Within ML-r2SCAN meta-GGA, V3TcB4 [Imm2] is found to have a bulk elastic modulus of 306 GPa.